Estimates from a network trained on simulations (not calculations):

Calculations on melt-quenched amorphous Si0.61Ti0.39O1.479N0.347 with ML-r2SCAN (remark: a learned potential made the glass) yield an estimated band gap Eg including band-tail states of 2.18 eV.
Calculations on ZnHgH10C8N5Cl3 (#12) with ML-r2SCAN+rVV10 yield a CBM effective mass of 1.97 m_e.